Rough figures, taken from calculations and perturbed at random.

In the case of the Ge/Si(111) interface, the valence band offset (Ge relative to Si) from approximate r²SCAN is about 1.0 eV.
For the conduction band offset (Zr0.9Si0.1O2 relative to GaN) for ZrxSi1−xO2 (x = 0.9) in contact with GaN (remark: a learned potential made the glass; this method failed a lab check: barrier for electrons), the approximate r²SCAN with hybrid band edges value is 1.3 eV.
In the case of a defect pair of antisite gallium on the antimony sublattice and antisite gallium on the antimony sublattice in zinc-blende gallium(III) antimonide (F-43m), the (-2/-3) charge transition level above the VBM from approximate r²SCAN is 0.06 eV.
Applied to diffusion of interstitial sulfur in θ-aluminium oxide (neutral charge state), approximate r²SCAN gives the upper-bound estimate of the (2 0 -1) in-plane migration energy barrier as about 2.4 eV.
Going by approximate HSE, the binding energy Eb (neutral pair from neutral constituents, energy cost of separating the pair) for a defect pair of the nitrogen self-interstitial and oxygen substituting for nitrogen in wurtzite gallium(III) nitride should be 2.07 eV.
Evaluating the (+5/+4) charge transition level above the VBM for a defect pair of silicon substituting for hafnium and nitrogen substituting for oxygen in hafnium dioxide (Pca21) (remark: N_O–Si_Hf(+5) has rearranged away from the named sites; N_O–Si_Hf(+5) may not be converged; N_O–Si_Hf(+4) has rearranged away from the named sites) with approximate PBE0 gives about 1.5 eV.
Question: For Mo(110)/CdF2(110), what is the ΦBn in approximate r²SCAN+rVV10 with HSE06 band edges? Answer: about -0.1 eV.
Question: For a defect pair of strontium substituting for hafnium and carbon substituting for oxygen in hafnium dioxide (Pca21), what is the lowest calculated energy vs. the NN pair (charge -4, separation 4.07 Å) in approximate r²SCAN? Answer: about -1.29 eV.
With exchange and correlation described by approximate HSE, the metastable (+2/+1) charge transition level below the CBM for B on Si's site next to C on O's site in α-quartz SiO2 (P3221) is about 7.77 eV.
We report the approximate r²SCAN+rVV10 with HSE06 band edges valence band offset (TiPtSn relative to InP) for the cubic TiPtSn(110)/cubic InP(110) heterointerface as about 1.6 eV.
Next is the cubic YNiBi(110)/cubic ThO2(110) heterointerface, where approximate r²SCAN+rVV10 with HSE06 band edges puts the valence band offset (YNiBi relative to ThO2) at 4.09 eV.
Estimated valence band offset (InAs relative to MgSe0.8125Te0.1875) for InAs/MgSe0.8125Te0.1875 on InAs(110) (approximate HSE06 + spin-orbit coupling): 1.33 eV.
The approximate HSE data give the binding energy Eb (neutral pair from neutral constituents, energy cost of separating the pair) for a defect pair of scandium substituting for zirconium and scandium substituting for zirconium in monoclinic zirconium oxide as about 1.6 eV.
Using approximate PBE0, we find that the (+4/+2) charge transition level above the VBM for a defect pair of carbon substituting for oxygen and aluminum substituting for gallium in monoclinic gallia (remark: Al_Ga–C_O(+4) has rearranged away from the named sites; Al_Ga–C_O(+2) has rearranged away from the named sites; the host may rearrange around Al_Ga–C_O(+2)) is about 2.54 eV.
For a defect pair of nitrogen substituting for oxygen and silver substituting for zinc in wurtzite zinc(II) oxide (P63mc) (remark: the host may rearrange around N_O(+3)), the binding energy Eb (Ag_Zn[0] + N_O[+3] → (Ag_Zn-N_O)[+3], energy cost of separating the pair) expected from approximate HSE is 1.6 eV.
We report the approximate HSE06 + spin-orbit coupling valence band offset (Cd0.5625Mg0.4375Te relative to InSb) for CdxMg1−xTe (x = 0.5625)/InSb (substrate: InSb(110)) as about -1.12 eV.
Result for BiI3 on In2Se3-oct (remark: this method failed a lab check: barrier for holes), approximate r²SCAN+rVV10 with HSE06 band edges level, valence band offset (In2Se3-oct relative to BiI3): -0.03 eV.
